Surrogate-model predictions

[ML-predicted HSE06] SiGe, ordered as zinc blende (the real alloy is random), nearest-neighbour pair of the Si vacancy and the Na interstitial: neutral complex dissociation energy = 1.49 eV
[surrogate r2SCAN] YF3, +4 state of interstitial Hf, orthorhombic: activation energy for migration = 2.31 eV
[surrogate HSE06] bixbyite In2O3 (Ia-3), Zr on In's site next to interstitial Li: binding energy, neutral complex from neutral partners = -0.35 eV
[ML-predicted HSE06] zinc-blende GaAs (F-43m), Mg on the Ga sublattice directly beside Mg at a site normally held by Ga: association energy for Mg_Ga(-1) + Mg_Ga(-1) + h⁺ → Mg_Ga–Mg_Ga(-1) = -0.05 eV
[ML-predicted HSE06] Si2N2O, mobile interstitial Cr [0], orthorhombic: migration barrier = 0.53 eV
[ML-r2SCAN] Ga2O3 (C2/m), As substituting O and migrating via a O vacancy carrying total charge -1, β-phase: activation energy for migration = 3.68 eV
[ML-predicted r2SCAN] TiO2, substitutional Ba on the Ti sublattice diffusing with a Ti vacancy carrying total charge -6, anatase: hopping barrier for long-range diffusion = 2.31 eV
[ML-estimated HSE06] hafnon, HfSiO4, Mn_Hf-V_O pair (remark: shallow levels aren't counted): thermodynamic -3/-4 level above the valence band = 7.16 eV
[ML-predicted HSE06] bixbyite Y2O3, I on O's site next to S on O's site: binding energy for I_O(-1) + S_O(0) → I_O–S_O(-1) = 0.61 eV
[ML-predicted HSE06] alpha-Al2O3, complex of the W_Al substitutional defect and C occupying one Al site at nearest-neighbour separation: binding energy associated with C_Al(+1) + W_Al(+1) → C_Al–W_Al(+2) = 0.72 eV
[ML-estimated r2SCAN] wurtzite BeO, diffusing Au interstitials in charge state +1: migration barrier = 0.71 eV
[ML-estimated HSE06] zinc-blende GaP, F replacing a P atom next to Mg in place of one Ga atom (remark: shallow levels aren't counted): (0/-1) level measured from the valence band maximum = 1.47 eV
[ML-HSE06] rutile SnO2, nearest-neighbor pair of Hf in place of one Sn atom and Ga at a Sn site: binding energy (positive if they attract) (Ga_Sn(0) + Hf_Sn(0) → Ga_Sn–Hf_Sn(0)) = 0.26 eV
[estimated r2SCAN] 4H-SiC, As(i) in charge state +1: rate-limiting migration barrier = 2.35 eV
[surrogate HSE06] rock-salt MgO, Mg vacancy in the first coordination shell of the Fe_Mg substitutional defect: binding energy of the pair in charge state +1 = 1.05 eV
[ML-estimated HSE06] HfZrO4 (Pc), empty Hf lattice site directly beside a single Cr interstitial, an ordered alloy: binding energy (positive if they attract) (v_Hf(-1) + Cr_i(+3) → v_Hf–Cr_i(+2)) = 4.52 eV